Estimated by a model fitted to DFT

{"compound": "cubic BaNbO3(110) on top of B2 VTc(110)", "method": "ML-estimated r²SCAN+rVV10", "ideal work of separation [J/m^2]": 2.4}
{"compound": "cubic Mo3Ge(111) on top of cubic CoGa(110)", "method": "ML-estimated r²SCAN+rVV10", "ideal work of separation [J/m^2]": 3.68}
{"compound": "P6222 CrSi2(10-10) on F-43m ScPtSb(110)", "method": "ML-estimated r²SCAN+rVV10", "ideal work of separation [J/m^2]": 2.98}
{"compound": "cubic Ir(111) on top of tetragonal Zr3Te(100)", "method": "ML-estimated r²SCAN+rVV10", "ideal work of separation [J/m^2]": 4.14}
{"compound": "Pm-3m MgAg(110) on P4/mcc TaTe4(100)", "method": "ML-estimated r²SCAN+rVV10", "ideal work of separation [J/m^2]": 0.92}
{"compound": "Ce(001) on ZrN(001)", "method": "ML-estimated r²SCAN+rVV10", "remark": "this method has passed no lab check, and failed one on pairs that react", "ideal work of separation [J/m^2]": 2.47}
{"compound": "rhombohedral Ti5Al2C3(0001) on top of cubic GaN(111)A", "method": "ML-estimated r²SCAN+rVV10", "remark": "this method failed a lab check: work of separation", "ideal work of separation [J/m^2]": 5.1}
{"compound": "tetragonal CuAl2(101) on top of cubic Ge(100)", "method": "ML-estimated r²SCAN+rVV10", "remark": "this method failed a lab check: work of separation", "ideal work of separation [J/m^2]": 1.73}